Estimated by a model fitted to DFT

{"formula": "AlTi₄N₃ (0001) [P6₃/mmc] grown on BaNbO₃ (111) [Pm-3m]", "xc": "ML-r²SCAN+rVV10", "W_sep [J/m²]": 2.9}
{"formula": "Im-3m W(111) on Fd-3m TiW(111) [bcc (111)]", "xc": "ML-r²SCAN+rVV10", "W_sep [J/m²]": 8}
{"formula": "YSi₂ (10-10) [P6/mmm] grown on Co₂FeAl (100) [Fm-3m]", "xc": "ML-r²SCAN+rVV10", "W_sep [J/m²]": 5.2}
{"formula": "CuPd (110)–MoN (10−11) interface", "xc": "ML-r²SCAN+rVV10", "remark": "this method has passed no lab check, and failed one on pairs that react", "W_sep [J/m²]": 3.2}